Surrogate-model predictions for materials that may not exist (not simulated directly).

crystal, symmetry, case, theory, ionisation energy [eV]
monoclinic CuBaBS3 (10-1) surface, C2/m, from the bulk band edges, ML-r2SCAN, 4.54
Pb2SeO5, C2/m, "(11-1) surface, from the bulk band edges", ML-r2SCAN, 5.86